formula	symmetry	method	result
Nb3S4(10-10)/PtSi(011) junction	-	ML-r²SCAN+rVV10	contact potential -1.41 eV
monoclinic KHC2O4	P21/c	ML-r²SCAN+rVV10	hole density of states mass 10.1 m_e
monoclinic Ba3SrCo2C4O14	Pm	ML-r²SCAN+U	vibrational free energy (50 K) 89.0 meV/atom
rhombohedral K2CsScF6	R-3	ML-r²SCAN+SOC	conduction spin splitting 0.0 meV